crystal & space group & theory & result \\
\hline
BaHfF6 & Cmme & ML-r2SCAN + spin-orbit coupling & energy separation of the spin-split valence bands 0.0 meV \\
hexagonal Mn$_2$Fe$_3$Se$_{15}$ & No. 186 & ML-r²SCAN & Pugh's ratio B/G 1.6 \\
Y4Te3Se3 & R3m & ML-r2SCAN+rVV10 shifted to the HSE06 gap & n(589 nm) 3.1 \\
tetragonal Y$_2$MnRuSi$_2$ & No. 115 & ML-r²SCAN & transport spin polarization 20 % \\
Ba2TmNbO6 & Fm-3m & ML-HSE06 & normal-incidence reflectance below the band gap 0.12 \\
orthorhombic La$_4$Au$_3$Sn & No. 25 & ML-r²SCAN & absorptance averaged over the solar spectrum in the opaque limit 44 % \\
monoclinic CsNaLiSb & No. 11 & ML-r2SCAN + spin-orbit coupling & spin-splitting coefficient α$_{VB}$ 0.000 eV Å \\
tetragonal Sr$_3$Fe$_2$O$_5$Te & No. 123 & ML-r2SCAN shifted to the HSE06 gap & α$_{direct}$ at λ = 589 nm 0 per μm \\